{"compound": "a-AlAsSe (atomic ratio Al:As:Se = 17:6:77)", "method": "ML-r²SCAN+rVV10", "remark": "a learned potential made the glass", "modulus of elasticity in tension [GPa]": 18}
{"compound": "amorphous Ga44Sb29Zn21Sn6 oxide", "method": "ML-r²SCAN+rVV10", "remark": "a learned potential made the glass", "modulus of elasticity in tension [GPa]": 108}
{"compound": "a-K–Si–P–Na–O (19.6 at.% K, 16.1 at.% Si, 5.2 at.% P, 2.6 at.% Na and 56.4 at.% O)", "method": "ML-r²SCAN+rVV10", "remark": "a learned potential made the glass", "modulus of elasticity in tension [GPa]": 32}
{"compound": "a-Zr–La–O (25.5 at.% Zr, 9.4 at.% La and 65.1 at.% O)", "method": "ML-r²SCAN+rVV10", "remark": "a learned potential made the glass", "modulus of elasticity in tension [GPa]": 119}
{"compound": "FeTaP metallic glass (atomic ratio Fe:Ta:P = 74:10:16)", "method": "ML-DFT-r2SCAN", "remark": "a learned potential made the glass; the modulus is about 15% above a fully relaxed glass's", "modulus of elasticity in tension [GPa]": 151}
{"compound": "a-CN:H (83 at.% C, 13 at.% N and 4 at.% H, 1.779 g/cc)", "method": "ML-r²SCAN+rVV10", "remark": "a learned potential made the glass", "modulus of elasticity in tension [GPa]": 150}
{"compound": "a-AlSiC (atomic ratio Al:Si:C = 26:25:49, 2.982 g/cc)", "method": "ML-r²SCAN+rVV10", "remark": "a learned potential made the glass", "modulus of elasticity in tension [GPa]": 314}
{"compound": "a-Al–Hf–Ti–O (26 at.% Al, 6.8 at.% Hf, 4.9 at.% Ti and 62.3 at.% O)", "method": "ML-r²SCAN+rVV10", "remark": "a learned potential made the glass", "modulus of elasticity in tension [GPa]": 155}
{"compound": "WZrSi metallic glass (atomic ratio W:Zr:Si = 66:20:14)", "method": "ML-DFT-r2SCAN", "remark": "a learned potential made the glass; the modulus is about 15% above a fully relaxed glass's", "modulus of elasticity in tension [GPa]": 181}
{"compound": "a-Zr–La–Sr–O (18.1 at.% Zr, 15.9 at.% La, 3 at.% Sr and 63 at.% O)", "method": "ML-r²SCAN+rVV10", "remark": "a learned potential made the glass", "modulus of elasticity in tension [GPa]": 99}
{"compound": "amorphous Zr77Ge17In6 oxide", "method": "ML-r²SCAN+rVV10", "remark": "a learned potential made the glass", "modulus of elasticity in tension [GPa]": 127}
{"compound": "CoGaP metallic glass (atomic ratio Co:Ga:P = 70:2:28)", "method": "ML-DFT-r2SCAN", "remark": "a learned potential made the glass; the modulus is about 15% above a fully relaxed glass's", "modulus of elasticity in tension [GPa]": 173}
{"compound": "FeAlTiSi metallic glass (atomic ratio Fe:Al:Ti:Si = 67:14:8:11)", "method": "ML-DFT-r2SCAN", "remark": "a learned potential made the glass; the modulus is about 15% above a fully relaxed glass's", "modulus of elasticity in tension [GPa]": 143}
{"compound": "a-Ge–Sc–O–N (33.8 at.% Ge, 5.5 at.% Sc, 30.3 at.% O and 30.3 at.% N)", "method": "ML-r²SCAN+rVV10", "remark": "a learned potential made the glass", "modulus of elasticity in tension [GPa]": 108}
{"compound": "amorphous Ga16Ge11Se73", "method": "ML-r²SCAN+rVV10", "remark": "a learned potential made the glass", "modulus of elasticity in tension [GPa]": 19}
{"compound": "amorphous Zr58Ta23Mg11Ca8 oxide", "method": "ML-r²SCAN+rVV10", "remark": "a learned potential made the glass", "modulus of elasticity in tension [GPa]": 122}